Machine-learning estimates, not calculations

Task: estimate the estimated r2SCAN+rVV10 result for I-4 Ni3P(110) on Imm2 Cu2SnTe3(010).
Answer: work of separation 1.3 J/m^2

Q: What does estimated r2SCAN+rVV10 give for a film of Y(0001) on LiNbO₃(112̄0) (remark: this method failed a lab check: a work of adhesion's change between two substrates)?
A: The work of separation is 2.5 J/m^2.

Q: What does estimated r2SCAN+rVV10 give for Fm-3m Pt(100) on I4/mmm Sr4As2O(001) (remark: this method failed a lab check: work of separation)?
A: The work of separation is 2.2 J/m^2.

Task: estimate the estimated r2SCAN+rVV10 result for orthorhombic CuTe(001) with an orthorhombic ScGe(001) overlayer.
Answer: work of separation 0.8 J/m^2

Q: What does estimated r2SCAN+rVV10 give for monoclinic InTaO₄(110) with a tetragonal MnIr(112) overlayer (remark: this method failed a lab check: work of separation)?
A: The work of separation is 2.1 J/m^2.

Q: What does estimated r2SCAN+rVV10 give for C15 ScNi₂(100) with a rutile IrO₂(110) overlayer?
A: The work of separation is 4.4 J/m^2.

Task: estimate the estimated r2SCAN+rVV10 result for R-3m Pt3Te4(0001) on R-3m TlBiS2(0001) (remark: this method failed a lab check: work of separation).
Answer: work of separation 0.3 J/m^2

Q: What does estimated r2SCAN+rVV10 give for Cr(110) on NbB(010) (CrB structure) (remark: this method has passed no lab check, and failed one on pairs that react)?
A: The work of separation is 4.1 J/m^2.

Q: What does estimated r2SCAN+rVV10 give for I4/mmm TiH2(112) on Fm-3m CaF2(111) (remark: this method failed a lab check: work of separation)?
A: The work of separation is 0.7 J/m^2.

Q: What does estimated r2SCAN+rVV10 give for a film of Pt(001) on ε-TaN-structured TaN(112̄0) (remark: this method has passed no lab check, and failed one on pairs that react)?
A: The work of separation is 2.5 J/m^2.

Q: What does estimated r2SCAN+rVV10 give for hexagonal LaSeF(0001) with a hexagonal CdSe(101̄0) overlayer?
A: The work of separation is 0.8 J/m^2.

Task: estimate the estimated r2SCAN+rVV10 result for P42/mnm TaO2(101) on Pnnm FeP2(001) (remark: this method failed a lab check: work of separation).
Answer: work of separation 2.8 J/m^2

Task: estimate the estimated r2SCAN+rVV10 result for La(001) on LiYF4(101) (scheelite structure) (remark: this method failed a lab check: a work of adhesion's change between two substrates).
Answer: work of separation 0.5 J/m^2

Task: estimate the estimated r2SCAN+rVV10 result for Cmcm Ta3N5(110) on P4mm BaTiO3(110).
Answer: work of separation 1.6 J/m^2

Q: What does estimated r2SCAN+rVV10 give for monoclinic NbAs₂(201̄) with a hexagonal TaB₂(0001) overlayer?
A: The work of separation is 3.9 J/m^2.

Q: What does estimated r2SCAN+rVV10 give for orthorhombic CaTi₂O₄(010) with a D0a TaNi₃(010) overlayer?
A: The work of separation is 2.9 J/m^2.